* ZrNI (Pmmn): ML-r2SCAN+rVV10 predicted gap slope with log volume 0.06 eV
* MgH13C15N4O2 (P41): ML-r2SCAN+rVV10 predicted gap slope with log volume 0.73 eV
* C12H24Br2MoN6O7 (C2): ML-r2SCAN+rVV10 predicted gap slope with log volume 0.59 eV
* YSi3N5 (P212121): ML-r2SCAN meta-GGA predicted gap slope with log volume -2.73 eV
* K6Te2O9 (C2/c): ML-r2SCAN meta-GGA predicted gap slope with log volume -2.21 eV
* YGG (Y<sub>3</sub>Ga<sub>5</sub>O<sub>12</sub>): ML-r2SCAN meta-GGA predicted gap slope with log volume -6.90 eV
* PdMgVF<sub>6</sub> (P-31c, trigonal): ML-r2SCAN+U predicted gap slope with log volume 0.43 eV
* Ge<sub>7</sub>H<sub>6</sub>ClNO<sub>4</sub>S (P-1, triclinic): ML-r2SCAN+rVV10 predicted gap slope with log volume 1.84 eV
* Ba<sub>3</sub>PF<sub>3</sub> (Pm-3m, cubic): ML-r2SCAN meta-GGA predicted gap slope with log volume 0.92 eV
* YNaS2 (Pnma): ML-r2SCAN meta-GGA predicted gap slope with log volume 1.41 eV
* CdCO<sub>2</sub>N<sub>5</sub> (P2<sub>1</sub>/c, monoclinic): ML-r2SCAN meta-GGA predicted gap slope with log volume 0.48 eV
* KAuSe<sub>5</sub> (P-3m1, trigonal): ML-r2SCAN meta-GGA predicted gap slope with log volume 2.05 eV
* CsHAs<sub>2</sub>O<sub>6</sub> (Imm2, orthorhombic): ML-r2SCAN meta-GGA predicted gap slope with log volume -1.92 eV
* In<sub>2</sub>Ga<sub>13</sub>RhO<sub>24</sub> (P1, triclinic): ML-r2SCAN meta-GGA predicted gap slope with log volume -5.79 eV
* BGaO<sub>3</sub> (Cmc2<sub>1</sub>, orthorhombic): ML-r2SCAN+rVV10 predicted gap slope with log volume -7.43 eV
* Sr<sub>2</sub>CdMnO<sub>4</sub> (I-42m, tetragonal): ML-r2SCAN+U predicted gap slope with log volume -0.69 eV
* K<sub>2</sub>PtH<sub>4</sub> (P4<sub>2</sub>/mnm, tetragonal): ML-r2SCAN meta-GGA predicted gap slope with log volume -1.25 eV
* Ba<sub>2</sub>Be<sub>2</sub>Zn<sub>2</sub>Te<sub>3</sub>S<sub>3</sub> (P-1, triclinic): ML-r2SCAN+rVV10 predicted gap slope with log volume 2.31 eV
* LaI<sub>3</sub> (Cmcm, orthorhombic): ML-r2SCAN+rVV10 predicted gap slope with log volume 2.54 eV
* Bi<sub>2</sub>Sb<sub>3</sub>P<sub>5</sub>S<sub>15</sub> (P4<sub>2</sub>/nmc, tetragonal): ML-r2SCAN+rVV10 predicted gap slope with log volume 1.32 eV
* SnPbCO<sub>4</sub> (Pna2<sub>1</sub>, orthorhombic): ML-r2SCAN meta-GGA predicted gap slope with log volume 2.71 eV
* I14H8Cl2 (P21): ML-r2SCAN+rVV10 predicted gap slope with log volume 1.06 eV
* Tb<sub>2</sub>AuNO<sub>3</sub> (C2, monoclinic): ML-r2SCAN meta-GGA (remark: 4f levels left out) predicted gap slope with log volume -0.92 eV
* LaLuSi<sub>2</sub>Ni<sub>2</sub>O<sub>10</sub> (P4/nmm, tetragonal): ML-r2SCAN+U predicted gap slope with log volume -1.72 eV
* C<sub>27</sub>H<sub>20</sub>Ag<sub>2</sub>O<sub>3</sub> (P1, triclinic): ML-r2SCAN+rVV10 predicted gap slope with log volume 1.07 eV
* CeNb<sub>3</sub>O<sub>9</sub> (C2/m, monoclinic): ML-r2SCAN+U predicted gap slope with log volume 5.54 eV
* Mg<sub>2</sub>HgZnSe<sub>4</sub> (I-42m, tetragonal): ML-r2SCAN+rVV10 predicted gap slope with log volume -3.11 eV
* SrInMnN<sub>4</sub> (P2<sub>1</sub>/m, monoclinic): ML-r2SCAN meta-GGA predicted gap slope with log volume -0.53 eV
* Ra<sub>3</sub>MgZn<sub>2</sub>F<sub>18</sub> (P1, triclinic): ML-r2SCAN+U predicted gap slope with log volume 1.26 eV
* Ge<sub>2</sub>SeS (R3m, rhombohedral): ML-r2SCAN+rVV10 predicted gap slope with log volume 6.40 eV
* Ga<sub>5</sub>P<sub>3</sub>Se<sub>3</sub> (Pmm2, orthorhombic): ML-r2SCAN+rVV10 predicted gap slope with log volume -1.91 eV
* Ca<sub>3</sub>In<sub>2</sub>N<sub>4</sub> (Pnna, orthorhombic): ML-r2SCAN meta-GGA predicted gap slope with log volume -2.12 eV